Estimated by a model fitted to DFT

Pb(110) on a TiAl$_3$(101) substrate by ML-predicted r2SCAN+rVV10 -> interfacial work of separation 1.8 J m⁻²
CuPd(110) on Al2O3(11−20) (corundum structure) by ML-predicted r2SCAN+rVV10 (remark: this method failed a lab check: a work of adhesion's change between two substrates) -> interfacial work of separation 1.3 J m⁻²
ZrRu(110) on a CoPt(101) substrate by ML-predicted r2SCAN+rVV10 -> interfacial work of separation 4.5 J m⁻²
OsAs$_2$(101) on a Ba$_2$ZrO$_4$(001) substrate by ML-predicted r2SCAN+rVV10 -> interfacial work of separation 0.8 J m⁻²
Gd$_3$BiO$_3$(20-1) on an In$_2$Ge$_2$O$_7$(010) substrate by ML-predicted r2SCAN+rVV10 -> interfacial work of separation 2 J m⁻²
tetragonal YSi$_2$(001) on a cubic BN(100) substrate by ML-predicted r2SCAN+rVV10 (remark: this method failed a lab check: work of separation) -> interfacial work of separation 2.1 J m⁻²
HoTl(111) on a SrSb$_2$O$_6$(11-20) substrate by ML-predicted r2SCAN+rVV10 (remark: this method failed a lab check: work of separation) -> interfacial work of separation 3.9 J m⁻²
Nb$_4$AlC$_3$(0001) on a CoGe$_2$(201) substrate by ML-predicted r2SCAN+rVV10 -> interfacial work of separation 4.2 J m⁻²
cubic NbN(100) on a ScSi(010) substrate by ML-predicted r2SCAN+rVV10 -> interfacial work of separation 1.8 J m⁻²
HoHg(111) on a PdCu$_3$(111) substrate by ML-predicted r2SCAN+rVV10 -> interfacial work of separation 3 J m⁻²
TaN(10-11) [P-62m] on a MgF$_2$(100) substrate by ML-predicted r2SCAN+rVV10 (remark: this method failed a lab check: work of separation) -> interfacial work of separation 0.9 J m⁻²
Pm-3m LaZn(100) on F-43m ZnS(110) by ML-predicted r2SCAN+rVV10 (remark: this method failed a lab check: work of separation) -> interfacial work of separation 1.6 J m⁻²